{"formula": "NaGaGeS4", "sg": "I-4", "xc": "ML-r2SCAN", "predicted bandgap energy [eV]": 3.26}
{"formula": "monoclinic ordered Sr0.2Ca0.8O", "sg": "C2/m", "xc": "ML-r2SCAN", "εs": 15.2}
{"formula": "orthorhombic Ba2CuAsP", "sg": "Cmc2_1", "xc": "ML-HSE06", "predicted bandgap energy [eV]": 0.00}
{"formula": "amorphous Zn78Al14W8 oxide", "xc": "ML-r²SCAN+rVV10", "remark": "a learned potential made the glass", "density (d) [g/cm³]": 5.49}
{"formula": "trigonal CdNi3MnO8", "sg": "P3m1", "xc": "ML-r²SCAN+U", "CBM effective mass [m_e]": 1.83}
{"formula": "monoclinic Cu2MgHfO4", "sg": "P2/m", "xc": "ML-r2SCAN", "shear modulus of elasticity [GPa]": 50}
{"formula": "crystalline Mo3TaC4/HfO2 gate stack, with 2 O/nm² at the interface", "xc": "ML-r2SCAN", "remark": "a learned potential made the glass; this method failed a lab check", "metal gate effective work function [eV]": 4.40}
{"formula": "Sr3CuTa2O9", "sg": "C2/m", "case": "(101) surface, from the bulk band edges", "xc": "ML-HSE06", "VBM depth below vacuum [eV]": 6.40}
{"formula": "La2O2S(0001) covered by Co2FeSi(111)", "xc": "ML-r²SCAN+rVV10", "remark": "this method failed a lab check", "work of separation per unit area [J m⁻²]": 1.92}
{"formula": "monoclinic ZnAg4Hg3Br12Cl4", "sg": "C2/m", "xc": "ML-HSE06", "predicted bandgap energy [eV]": 0.45}
{"formula": "orthorhombic SnH2S", "sg": "Pmmn", "xc": "ML-r2SCAN", "lattice contribution to the thermal conductivity at room temperature (directional average, single isotope per element, r2SCAN + BTE) [W/mK]": 3.3}
{"formula": "tetragonal CuAu4Ga3", "sg": "I4/mmm", "xc": "ML-r2SCAN", "incompressibility [GPa]": 117}
{"formula": "tetragonal Au2ZnO4", "sg": "P4/nmm", "xc": "ML-r2SCAN", "electronic part of the relative permittivity at the r²SCAN level": 6.13}
{"formula": "Al0.25Ga0.75As0.0625Sb0.9375/Al0.25Ga0.75As0.3125Sb0.6875 heterojunction on a (001) InP substrate", "xc": "ML-HSE06 with spin–orbit coupling", "remark": "this method failed a lab check", "Ev(Al0.25Ga0.75As0.0625Sb0.9375) - Ev(Al0.25Ga0.75As0.3125Sb0.6875) [eV]": 0.23}
{"formula": "rhombohedral ZnNiS2", "sg": "R-3m", "case": "temp. 300 K", "xc": "ML-r²SCAN+U", "isotopically pure lattice thermal conductivity [W/mK]": 3.7}
{"formula": "non-crystalline Si31.9Mg6.1O46.5N15.5", "xc": "ML-r²SCAN+rVV10", "remark": "a learned potential made the glass", "per-atom formation energy [eV per atom]": -2.42}
{"formula": "monoclinic La3GdFe4O12", "sg": "Pm", "case": "neutral missing O atom (V_O), O-rich", "xc": "ML-r²SCAN+U", "defect formation enthalpy ΔHf [eV]": 4.74}
{"formula": "tetragonal SrCoF4", "sg": "I4/mcm", "xc": "ML-r²SCAN+U", "shear modulus of elasticity [GPa]": 25.8}
{"formula": "ScNbO4", "sg": "Pnc2", "case": "interstitial H", "xc": "ML-HSE06", "remark": "further charges may be stable", "(1+/0) thermodynamic transition level above the valence band edge [eV]": 4.18}
{"formula": "rhombohedral BaMg2(PO4)2", "sg": "R-3", "xc": "ML-r2SCAN", "predicted bandgap energy [eV]": 6.33}
{"formula": "Sc2Sb contact to diamond(110)", "xc": "ML-r²SCAN with HSE06 band edges", "remark": "this method failed a lab check", "ΦBn [eV]": 4.27}
{"formula": "Ti2Cu4Ni3BSe8", "sg": "P4mm", "xc": "ML-r2SCAN", "predicted bandgap energy [eV]": 0.00}
{"formula": "GaAs channel with a Mg0.7Sc0.3O1.15 dielectric", "xc": "ML-r²SCAN with hybrid band edges", "remark": "a learned potential made the glass; this method failed a lab check", "Ec(Mg0.7Sc0.3O1.15) - Ec(GaAs) [eV]": 1.82}
{"formula": "trigonal Y3As2Te", "sg": "P-3m1", "xc": "ML-r²SCAN+rVV10", "predicted bandgap energy [eV]": 0.00}